README: all listed values are machine-learned estimates of what the stated method would give and should not be cited as calculations or measurements. Some random noise has been added.

Our surrogate HSE06 estimate of the neutral-pair binding energy for the nearest-neighbour pair of a single Au interstitial and the Ni_Ga substitutional defect in In0.5Ga0.5As, with In and Ga in alternate (001) planes (the real alloy is mostly random) is 1.0 eV.
The surrogate r2SCAN number for the segregation energy of interstitial Ta where Zr5Ge3 meets Ge(111) (remark: an idealized interface) is about -3.6 eV.
For reference, the surrogate HSE06 binding energy (drop in energy from two distant neutral defects to one neutral pair) for zinc-blende BAs with one Cr atom in an interstitial position sitting right next to Au at an interstitial site is 1.2 eV.
Result for a defect pair in bulk 2H-MoS2 with interstitial Au next to the N-on-S substitution, surrogate HSE06 level, binding energy (cost of moving the two defects far apart, all species neutral): 1.5 eV.
Turning to the nearest-neighbour configuration of substitutional Be and the B interstitial in Ge (Fd-3m), the surrogate HSE06 neutral complex binding energy amounts to 2.1 eV.
The surrogate r2SCAN film-substrate work of separation (including relaxation, with the impurity remaining on the surface where it is more stable) for the Ag(111)/TaN-ended Ta2N(-12-11) (ε-Fe2N structure) junction incorporating a sheet density of 5.9e14 N atoms per cm² (remark: not checked against measurements) is about 1.2 J/m2.
The surrogate r2SCAN work of separation (relaxed, with the impurity staying on whichever surface gives the lower energy) for TiSi2(111) (C54 structure) covered first with a sheet density of 1.2e15 S atoms per cm² and then with Al3Sc(111) (remark: not checked against measurements) is 1.0 J/m2.
Using surrogate HSE06, we find that the pair binding energy (neutral charge states, negative if unbound) for interstitial Cu directly beside one La atom in place of a host Si atom in SiC (P63mc) is about 2.9 eV.
The value we adopt for the surrogate r2SCAN interfacial segregation energy of the Cr interstitial at the interface of SiGe(110) with an overlayer of IrGe (remark: an idealized interface) is -1.9 eV.
The surrogate r2SCAN result for the interfacial segregation energy of the B-on-Si substitution at the Sn/SiGe(110) interface (remark: an idealized interface) is -0.3 eV.
If surrogate HSE06 is used for an interstitial Ru atom held at a complex of one vacancy and three P on adjoining lattice sites in Ge (Fd-3m), the resulting capture energy (drop in energy on adding one neutral interstitial to the neutral cluster) is about 4.18 eV.
Note on an overlayer of Al3Sc(111) on WSi-ended W5Si3-type W5Si3(110) with an amount of N equivalent to 0.45 ML at the buried interface (remark: this method has passed no lab check, and failed one on pairs that react): interfacial work of separation (both surfaces relaxed, impurity retained by the one that binds it more strongly) with surrogate r2SCAN+rVV10 is 2.4 J/m².
We consider a single Al interstitial at the buried interface of YGe-covered SiGe(001) (remark: an idealized interface), for which the surrogate r2SCAN energy of segregation (dopant at the optimal interface site minus dopant in the semiconductor) is about -2.3 eV.
For Ag(111)/rock salt-type VN(001) with C impurities at 2.4e14 cm⁻² between film and substrate (remark: this method has passed no lab check, and failed one on pairs that react), the surrogate r2SCAN+rVV10 relaxed separation work is about 1.6 J/m².
Question: For the complex formed when the Co interstitial joins the AsV cluster in Si (Fd-3m), what is the interstitial trapping energy (energy before capture minus energy after, neutral charge states throughout) in surrogate HSE06? Answer: about 3.9 eV.
For a system consisting of a complex of substitutional As on the Mg site and Pd at an interstitial site at nearest-neighbour separation in rock-salt MgO, the surrogate HSE06 defect binding energy (pair and separate parts all uncharged, positive means bound) is 2.6 eV.
The entry for the first-neighbour pair formed by Sb at a site normally held by O and B at an interstitial site in β-Ga2O3 records the surrogate HSE06 neutral-state binding energy as 0.7 eV.
